Surrogate-model predictions

B1 NaI(100) with a cubic PbTiO3(100) overlayer by estimated r²SCAN+rVV10 → separation work 0.47 J m⁻²
orthorhombic Ag2O3(110) with an α-GaGeTe(0001) overlayer by estimated r²SCAN+rVV10 → separation work 1.24 J m⁻²
cubic Laves phase YPt2(110) with a C15 LuIr2(110) overlayer by estimated r²SCAN+rVV10 → separation work 4.69 J m⁻²
Fd-3m TiW(110) [bcc (110)] on I-42m Cu2CdGeTe4(103) by estimated r²SCAN+rVV10 (remark: this method failed a lab check: work of separation) → separation work 2.66 J m⁻²
P42/nmc ZrO2(001) on R-3m NaN3(01-12) by estimated r²SCAN+rVV10 → separation work 0.7 J m⁻²
4H SiC(11-20) with a pyroxene-type BiGaO3(010) overlayer by estimated r²SCAN+rVV10 → separation work 0.69 J m⁻²
cubic Li2Se(110) with a face-centered cubic Ag(110) overlayer by estimated r²SCAN+rVV10 (remark: this method failed a lab check: work of separation) → separation work 0.91 J m⁻²
CsCl-type YbPd(111) with an orthorhombic PtSi(101) overlayer by estimated r²SCAN+rVV10 → separation work 3.06 J m⁻²
hexagonal Ta4AlC3(0001) with a CsCl-type TbZn(100) overlayer by estimated r²SCAN+rVV10 → separation work 3.55 J m⁻²
P6/mmm LaZn5(11-21) on R-3m Bi(01-12) by estimated r²SCAN+rVV10 → separation work 1.54 J m⁻²
rhenium diboride-structured ReB2(11−20)–Ru(0001) interface by estimated r²SCAN+rVV10 (remark: this method has passed no lab check, and failed one on pairs that react) → ideal work of separation (W_sep) 5.46 J m⁻²
spinel ZnCr2O4(100) with an orthorhombic BaTiO3(100) overlayer by estimated r²SCAN+rVV10 → separation work 2.08 J m⁻²
P4/mbm Ta3B2(100) on Fm-3m NbC(100) by estimated r²SCAN+rVV10 → separation work 4.47 J m⁻²
fcc Pt(100) with a hexagonal Sc5Ge3(10-10) overlayer by estimated r²SCAN+rVV10 → separation work 5.35 J m⁻²
orthorhombic PtGe(011) with a TaN(10-10) [P-62m] overlayer by estimated r²SCAN+rVV10 → separation work 2.79 J m⁻²
tetragonal WSi2(110) with a MAX-phase Ti2AlN(0001) overlayer by estimated r²SCAN+rVV10 → separation work 5.23 J m⁻²
P63mc ZnO(10-10) on P-3m1 CaMg2N2(10-11) by estimated r²SCAN+rVV10 → separation work 1.41 J m⁻²
cubic CaF2(111) with a cubic Ir(110) overlayer by estimated r²SCAN+rVV10 (remark: this method failed a lab check: work of separation) → separation work 0.6 J m⁻²
Im-3m Cr(100) on Pm-3n Cr3Si(110) by estimated r²SCAN+rVV10 → separation work 4.75 J m⁻²
orthorhombic V3B4(112) with a tetragonal TiAl(110) overlayer by estimated r²SCAN+rVV10 → separation work 3.84 J m⁻²
Fm-3m GeTe(110) on F-43m ZnTe(110) by estimated r²SCAN+rVV10 → separation work 0.64 J m⁻²
tetragonal ThOS(001) with a cubic GaP(110) overlayer by estimated r²SCAN+rVV10 → separation work 0.42 J m⁻²
Pa-3 PdAs2(100) on Pnma SrZrO3(010) by estimated r²SCAN+rVV10 (remark: this method failed a lab check: work of separation) → separation work 0.9 J m⁻²
hexagonal PdTe(0001) with a fcc Pd(111) overlayer by estimated r²SCAN+rVV10 → separation work 2.47 J m⁻²
bcc Na(100) with an α2-Ti3Al(0001) overlayer by estimated r²SCAN+rVV10 → separation work 1.16 J m⁻²
orthorhombic ZrSi(111) with a fcc Cu(111) overlayer by estimated r²SCAN+rVV10 → separation work 2.92 J m⁻²
hexagonal La(0001) with a cubic LaRu2(111) overlayer by estimated r²SCAN+rVV10 → separation work 2.5 J m⁻²
stannite Ag2ZnSnS4(001) with a cubic HfW2(100) overlayer by estimated r²SCAN+rVV10 (remark: this method failed a lab check: work of separation) → separation work 3.56 J m⁻²
I4/mmm Th2N2Te(102) on Fm-3m BaO(100) by estimated r²SCAN+rVV10 → separation work 0.8 J m⁻²
InSe(0001) [P-6m2] with a WC-type ZrTe(10-11) overlayer by estimated r²SCAN+rVV10 (remark: this method failed a lab check: work of separation) → separation work 1.22 J m⁻²
C40-structured TaSi2(10−11)–Zr(0001) interface by estimated r²SCAN+rVV10 (remark: this method has passed no lab check, and failed one on pairs that react) → ideal work of separation (W_sep) 3.84 J m⁻²
P-62m Pt2Ge(10-10) on Pm-3m SrMg(110) by estimated r²SCAN+rVV10 → separation work 2.93 J m⁻²